Machine-learning estimates, not calculations

Si on Ga's site next to interstitial Fe in zinc-blende GaAs (space group F-43m) was studied in ML-HSE06 hybrid DFT (remark: shallow levels aren't counted), where its (+2/+1) double donor level above the valence band equals 0.37 eV.
W_Si–Al_Hf in HfSiO4 (space group I41/amd, No. 141) was studied in estimated HSE06 hybrid DFT (remark: shallow levels aren't counted), where its (-3/-4) transition level above the valence band equals 7.14 eV.
Within ML-HSE06 hybrid DFT, Li_i–Ca_Si in α-quartz SiO2 (space group P3221, No. 154) (remark: shallow levels aren't counted) is found to have a (+2/+1) double donor level above the valence band of 0.35 eV.
Li_i–V_O in α-quartz GeO2 was studied in ML-estimated HSE06 hybrid DFT (remark: shallow levels aren't counted), where its (+1/-1) transition level above the valence band equals 4.75 eV.
Within surrogate HSE06 hybrid DFT, Cl on C's site next to Sc on C's site in 4H-SiC (space group P63mc) (remark: shallow levels aren't counted) is found to have a (+3/+2) triple donor level above the valence band of 0.56 eV.
Mn_Zr–In_Zr in monoclinic ZrO2 (space group P21/c, No. 14) was studied in estimated HSE06 hybrid DFT (remark: shallow levels aren't counted), where its (-1/-2) double acceptor level above the valence band equals 2.17 eV.
P_Si–Ge_Si in β-Si3N4 was studied in estimated HSE06 hybrid DFT (remark: shallow levels aren't counted), where its (+1/-1) transition level above the valence band equals 3.9 eV.
Within ML-predicted HSE06 hybrid DFT, F_O–Be_Al in α-Al2O3 (space group R-3c, No. 167) (remark: shallow levels aren't counted) is found to have a (+1/0) donor level above the valence band of 0.64 eV.
A vacancy of Ga next to interstitial Ni in wurtzite GaN (space group P63mc) was studied in ML-HSE06 hybrid DFT (remark: shallow levels aren't counted), where its (0/-1) acceptor level above the valence band equals 1.26 eV.
Within surrogate HSE06 hybrid DFT, Be_i–Ta_B in BN (space group F-43m, No. 216) (remark: shallow levels aren't counted) is found to have a (+2/+1) double donor level above the valence band of 3.23 eV.
Y_C–Be_C in diamond (C) was studied in ML-predicted HSE06 hybrid DFT (remark: shallow levels aren't counted), where its (0/-1) acceptor level above the valence band equals 2.52 eV.
Within ML-estimated HSE06 hybrid DFT, Sc_Hf–N_O in monoclinic HfO2 (space group P21/c, No. 14) (remark: shallow levels aren't counted) is found to have a (+5/+4) transition level above the valence band of 0.36 eV.